## Sn2O (#164), (0001) slab
ML-r2SCAN+rVV10 results
work function Φ: 4.3 eV

## Sr2CoTaO6 (I4/m)
ML-r2SCAN+U and HSE06 results
ε_∞: 4.8